Learned estimates of DFT results for real and hypothetical materials

LuNO4 (P2/c) by ML-HSE06 -> RI 1.80
ZnAlSbS (#160) by ML-HSE06 -> RI 2.70
Ba2(NO3)(OH)3 (P-62m) by ML-r2SCAN -> RI 1.663
Ba₈(NH₂)₈ClF₇ (#1) by ML-r2SCAN, of the electrons alone, at long wavelengths -> RI 1.661
LiCuF₃ (#14) by ML-r2SCAN and HSE06 -> RI 1.513
C₄H₆ZnO₆ (#14) by ML-HSE06 -> RI 1.636
SrCo₂(AsO₄)₂ (#2) by ML-HSE06 -> RI 1.77
Ta2VCu4SbO12 (P21/c) by ML-r2SCAN+U and HSE06 -> RI 2.37
RaSrAs₂ (#187) by ML-r2SCAN and r2SCAN+rVV10 -> RI 2.73
ordered Mg₀.₇₅Cd₀.₂₅Se (#215) by ML-r2SCAN -> RI 2.16
SrAl₄O₇ (#15) by ML-HSE06 -> RI 1.619
CaGaNbO5 (C2/c) by ML-HSE06 -> RI 1.98
MgIn₂PtO₆ (#146) by ML-HSE06 -> RI 2.14
CsVO₂N₂H₄ (#96) by ML-r2SCAN -> RI 1.74
double perovskite Sr₂ZnUO₆ by ML-HSE06 -> RI 2.00
LiFeAs₂O₇ (#4) by ML-r2SCAN+U and HSE06 -> RI 1.81
CaAl₃CuTe₃S₃ (#6) by ML-r2SCANh, of the electrons alone, at long wavelengths -> RI 2.34
RbCoGeO₄ (#14) by ML-r2SCAN+U and HSE06 -> RI 1.77
AgMgAlF₆ (#163) by ML-r2SCAN -> RI 1.453
K3Sr3V7O22 (I-43m) by ML-HSE06 -> RI 1.73
In₃CuO₆ (#36) by ML-r2SCAN and HSE06 -> RI 2.32
Be(BrO₃)₂ (#205) by ML-HSE06 -> RI 1.71
Ba₂RuO₅ (#107) by ML-r2SCAN -> RI 2.06
BaBiO(BO₃) (#62) by ML-HSE06 -> RI 1.91